Estimated by a model fitted to DFT

## ZrO2, interstitially diffusing Sc in charge state +1, tetragonal
ML-estimated HSE06 results
migration barrier: 1.84 eV

## α-quartz SiO2, -1 state of interstitial Al
surrogate HSE06 results
hopping barrier for long-range diffusion: 1.35 eV